{"compound": "La3WZn", "space_group": "C2/m", "method": "ML-r2SCAN meta-GGA", "Poisson ratio": 0.329}